ML estimates for known or invented materials (not simulated directly)

At the ML model of the study of a defect (r2SCAN+rVV10, against HSE06's band edges) level, interstitial P in NbTeSeI2 in C2/m (remark: further charges may be stable) shows a formation energy of the defect with the Fermi level at mid-gap, under growth conditions that favour it of 2.04 eV.
According to ML-r2SCAN with HSE06 band edges, Y vacancy in Ca7Y7Tl7Co2Se24 in P21/m (in the growth that favours it most) (remark: further charges may be stable) has a ΔH$_{f}$ (E$_{F}$ = E$_{VBM}$ + E$_{g}$/2) of 1.07 eV.
At the ML-r2SCAN with HSE06 band edges level, Cl on O's site in Na8Ta2O9 in P-1 (in the growth that favours it most) (remark: further charges may be stable) shows a ΔH$_{f}$ (E$_{F}$ = E$_{VBM}$ + E$_{g}$/2) of 0.43 eV.
At the ML-r2SCAN with HSE06 band edges level, a native Fr interstitial (Fr$_\text{i}$) in Fr$_{2}$Si$_{4}$O$_{9}$ in P6$_{3}$/m, No. 176 (in the growth that favours it most) (remark: further charges may be stable) shows a ΔH$_{f}$ (E$_{F}$ = E$_{VBM}$ + E$_{g}$/2) of 3.55 eV.
According to an ML model of the study of a defect (r2SCAN, against HSE06's band edges), Zn in an interstitial position (Zn$_\text{i}$) in radium tin oxide Ra$_{2}$SnO$_{4}$ in I4/mmm, No. 139 (remark: further charges may be stable) has a formation energy of the defect with the Fermi level at mid-gap, under growth conditions that favour it of 1.80 eV.
At the ML-r2SCAN with HSE06 band edges level, a Ca-on-Nb antisite (Ca$_\text{Nb}$) in Ca$_{14}$Nb$_{6}$CdSe$_{27}$O$_{3}$ in P2$_{1}$/c, No. 14 (in the growth that favours it most) (remark: further charges may be stable) shows a ΔH$_{f}$ (E$_{F}$ = E$_{VBM}$ + E$_{g}$/2) of 2.32 eV.
At the ML-r2SCAN with HSE06 band edges level, a S vacancy defect (Vac$_\text{S}$) in Li$_{2}$Ge$_{3}$S$_{3}$ in C2/m, No. 12 (in the growth that favours it most) (remark: further charges may be stable) shows a ΔH$_{f}$ (E$_{F}$ = E$_{VBM}$ + E$_{g}$/2) of 1.28 eV.
According to ML-r2SCAN+rVV10 with HSE06 band edges, Si on the Mg site (Si$_\text{Mg}$) in magnesium cadmium selenide Mg$_{2}$CdSe$_{3}$ in Cc, No. 9 (in the growth that favours it most) (remark: further charges may be stable) has a ΔH$_{f}$ (E$_{F}$ = E$_{VBM}$ + E$_{g}$/2) of 0.96 eV.
According to an ML model of the study of a defect (r2SCAN+rVV10, against HSE06's band edges), interstitial Ca in Hg2CdTe2S in Cmc21 (remark: further charges may be stable) has a formation energy of the defect with the Fermi level at mid-gap, under growth conditions that favour it of 0.99 eV.
At the ML model of the study of a defect (r2SCAN, against HSE06's band edges) level, Ru on Al's site in YAl7N8 in Cm (remark: further charges may be stable) shows a formation energy of the defect with the Fermi level at mid-gap, under growth conditions that favour it of 3.49 eV.
According to ML-r2SCAN+rVV10 with HSE06 band edges, Zr on the Hf site (Zr$_\text{Hf}$) in hafnium disulfide in P-3m1, No. 164 (in the growth that favours it most) (remark: further charges may be stable) has a ΔH$_{f}$ (E$_{F}$ = E$_{VBM}$ + E$_{g}$/2) of 0.09 eV.
According to an ML model of the study of a defect (r2SCAN+rVV10, against HSE06's band edges), H in an interstitial position (H$_\text{i}$) in tetraarsenic pentasulfide in P2$_{1}$/m, No. 11 (remark: further charges may be stable) has a formation energy of the defect with the Fermi level at mid-gap, under growth conditions that favour it of 1.36 eV.